Estimates, from a fitted model

For each compound: ML-estimated polycrystalline Young's modulus [GPa]; ML-estimated hardness [gigapascals]; ML-estimated volume per atom [Å³]; ML-estimated thermal conductivity κ [W m⁻¹ K⁻¹]
Cr2AgC: 192 5.1 11.9 12.8
GaAs0.99N0.01 (F-43m): 112 6.8 23 21.9
Ca0.3Ho0.7: 36.5 0.67 36 12.6
Nd3Mn4Pd4: 71 3.4 19.8 8.2
In0.7Pb0.3: 25.8 0.72 28 17.2
Co7Ag3: 147 1.8 13.0 57
CaPr2Al2SnO9: 206 10 12.2 1.95
Ti2V3C4Al: 342 9 10.9 25.5
Zr3Si0.79Ge0.21C2: 286 5.4 14.9 24.8
Tm0.9Mn6Si0.5Sn5.5: 121 3.9 17.8 6.7
Nb2PdC: 203 7.3 14.0 18.0
Zr0.64Nb0.36C: 454 28 12.3 27.0
Al0.7939Ga0.1401Fe0.156Cu0.91: 159 6.4 13.5 31.4
Ti0.65Ta0.11V0.228Mo0.012C: 470 32 10.2 19.7
Au0.85Ni0.15: 96 2.0 16.0 102
Ni0.41Co0.59: 215 1.5 11.0 139
InAgP2: 84 3.3 20 4.88
LaIr2Pt2C: 198 6.7 16.1 10.4
AlFe3N: 327 11 10.3 12.7
Nd(NO3)3 (P21/c): 33.5 1.2 13.0 1.55
CrB0.176C0.704: 405 19 8.6 16.6
WTaHf (Im-3m): 197 4.0 18.7 33.5
TaN0.9212O0.0588: 425 28 11.0 31.4
ZrPt4C5: 153 8 12.8 16.0